Estimates, from a fitted model

Columns: ML-estimated Hill shear modulus [GPa]; ML-estimated room-temperature thermal conductivity [W/(m K)]
ErAlGe: 54, 21
Ho2Ga3Si2: 57, 21
Ni2Sn: 49.5, 30
C4Fe9Gd2Mo9Pd2: 92, 7.5
TiMnV: 57, 20
Ti0.3Ta0.7C0.93: 221, 43
Ho3NbTeO9: 58, 1.2
Ni4Sb2.7Sn9.3 (Im-3, No. 204): 38.5, 32